Machine-learning estimates, not calculations

estimated HSE06 run on ZrSiO4 in #141, Ag dopant on a Zr site paired with an interstitial F atom (remark: shallow levels aren't counted) finished: transition level above valence band (0/-1) = 0.88 eV
ML-HSE06 run on zinc-blende GaAs, antisite As on the Ga sublattice paired with an interstitial Cr atom (remark: shallow levels aren't counted) finished: transition level above valence band (+2/+1) = 0.36 eV
surrogate HSE06 run on diamond cubic Si in Fd-3m, interstitial Cl next to interstitial Na (remark: shallow levels aren't counted) finished: transition level above valence band (+1/0) = 0.86 eV
ML-predicted HSE06 run on monoclinic HfO2 in #14, Ba dopant on a Hf site paired with an interstitial C atom (remark: shallow levels aren't counted) finished: transition level above valence band (-2/-3) = 4.2 eV
ML-predicted HSE06 run on w-AlN, interstitial Cr atom paired with an interstitial Mn atom (remark: shallow levels aren't counted) finished: transition level above valence band (+4/+3) = 0.97 eV
ML-estimated HSE06 run on alpha-Al2O3 in #167, Hf dopant on an Al site paired with a Li dopant on an Al site (remark: shallow levels aren't counted) finished: transition level above valence band (-1/-2) = 7.73 eV
ML-predicted HSE06 run on wurtzite GaN, Mn dopant on a Ga site paired with an interstitial K atom (remark: shallow levels aren't counted) finished: transition level above valence band (+2/+1) = 0.41 eV
surrogate HSE06 run on cuprite (Cu2O), C dopant on a Cu site paired with a K dopant on a Cu site (remark: shallow levels aren't counted) finished: transition level above valence band (0/-1) = 1.68 eV
ML-estimated HSE06 run on tetragonal SnO, As dopant on an O site paired with a Zr dopant on a Sn site (remark: shallow levels aren't counted) finished: transition level above valence band (0/-1) = 0.3 eV
ML-predicted HSE06 run on β-Ga2O3 in #12, Ti dopant on a Ga site paired with an interstitial Co atom (remark: shallow levels aren't counted) finished: transition level above valence band (+3/+2) = 2.06 eV
ML-predicted HSE06 run on monoclinic ZrO2, C dopant on a Zr site paired with a Ca dopant on a Zr site (remark: shallow levels aren't counted) finished: transition level above valence band (-4/-6) = 5.18 eV
ML-predicted HSE06 run on ordered Hf0.5Zr0.5O2 in #7, Ga dopant on a Hf site paired with a La dopant on a Zr site, long-range-ordered alloy (remark: shallow levels aren't counted) finished: transition level above valence band (0/-2) = 1.32 eV